# Surrogate-model predictions for known or invented materials

## melt-quenched amorphous In2O3–La2O3 (88 mol% In2O3, 12 mol% La2O3)
ML-r2SCAN+rVV10 results
remark: a learned potential made the glass
Young's modulus: 103 GPa

## Sc2Pt/InAlAs2(001) Schottky junction
ML-r2SCAN with HSE06 band edges results
remark: this method failed a lab check
electron barrier: 0.30 eV

## ZnSc(MnO3)2 [R-3]
ML-DFT-r2SCAN results
remark: without LO-TO splitting
highest zone-center phonon: 643 cm⁻¹

## β-Al0.25In0.5Ga1.25O3/β-(InxGa1−x)2O3 (x = 0.25) heterojunction, strained to β-Al0.25In0.25Ga1.5O3 (010)
an ML model of a dielectric-dependent hybrid with spin–orbit coupling results
remark: this method failed a lab check
electron barrier from the first layer into the second: -0.19 eV

## melt-quenched amorphous HfO2–SiO2 (85 mol% HfO2, 15 mol% SiO2)
ML-r2SCAN+rVV10 results
remark: a learned potential made the glass
formation energy: -3.61 eV/atom

## Li3Nd8Mn2Sb3O24 [P-1]
ML-r2SCAN+U results
bulk modulus: 132 GPa

## KNbxSb1−xO3 (x = 0.5)/BaTiO3 heterojunction, strained to SrGeO3 (001)
an ML model of a dielectric-dependent hybrid with spin–orbit coupling results
remark: this method failed a lab check
electron barrier from the first layer into the second: -1.04 eV

## InxGa1−xAs (x = 0.625)/InxGa1−xP (x = 0.8125) heterojunction, strained to InP (001)
ML-HSE06 with spin–orbit coupling results
remark: this method failed a lab check
electron barrier from the first layer into the second: 0.42 eV

## Rb2Ca18TaSb6Te12 [P-1]
ML-r2SCAN+rVV10 results
bulk modulus: 34.3 GPa

## melt-quenched amorphous (ZnO)0.59(WO3)0.23(SiO2)0.18
ML-r2SCAN with HSE06's shift results
remark: a learned potential made the glass; this method failed a lab check
predicted Tauc gap: 4.17 eV

## melt-quenched amorphous Ge18Sb9Se51S22 (at.%)
ML-r2SCAN+rVV10 results
remark: a learned potential made the glass
formation energy: -0.15 eV/atom

## Ta35MoN18 [Cm], (010)-oriented surface
ML-DFT-PBEsol results
surface energy: 3.19 J/m²